Machine-learning estimates, not calculations

- anatase TiO2, substitutional F on the O sublattice diffusing with a O vacancy, q = +1: ML-predicted r2SCAN diffusion barrier 2.34 eV
- Si, Ta atom at an interstitial site with charge +2, diamond-cubic: ML-estimated r2SCAN long-range migration barrier 2.19 eV
- rutile SnO2, Sc atom occupying a Sn site next to a Cr_i interstitial: ML-predicted HSE06 equilibrium binding energy at mid-gap 1.96 eV
- monoclinic ZrO2, O interstitial paired with Ag at a site normally held by Zr at nearest-neighbour distance: estimated HSE06 binding energy associated with Ag_Zr(-2) + O_i(0) → Ag_Zr–O_i(-2) 0.68 eV
- beta-gallium(III) oxide in C2/m, monoclinic, defect pair of sulfur substituting for oxygen and vanadium at an interstitial site: surrogate HSE E_bind for Fermi energy at mid-gap (positive if bound) -0.06 eV
- 2H-WSe2, Fe_i interstitial beside Cu on the W site: estimated HSE06 (remark: shallow levels aren't counted) ε(0/-1) measured down from the conduction band edge 0.93 eV
- zinc-blende SiGe in F-43m, potassium on the silicon site beside arsenic substituting for silicon, an ordered alloy: ML-HSE06 binding energy (positive if they attract) (between neutral defects) 1.17 eV
- bulk hexagonal BN, nearest-neighbor pair of Cd in place of one B atom and Be at a B site: ML-HSE06 energy released by the reaction Be_B(-1) + Cd_B(-1) → Be_B–Cd_B(-2) -0.99 eV
- CuAu-type InGaAs2, Si occupying one In site in the first coordination shell of one Mo atom in place of a host In atom, an ordered alloy: surrogate HSE06 binding energy (positive if they attract) (Fermi level at mid-gap) -0.29 eV
- wurtzite AlN, interstitial Li and a single N vacancy on neighbouring sites: ML-estimated HSE06 binding energy (positive if they attract) (v_N(0) + Li_i(+1) → v_N–Li_i(+1)) 0.89 eV
- SiC in P63mc, Y interstitial [+3], 4H: surrogate HSE06 migration barrier 2.57 eV
- La2O3, Sn_int carrying total charge +2, hexagonal: surrogate r2SCAN long-range migration barrier 1.17 eV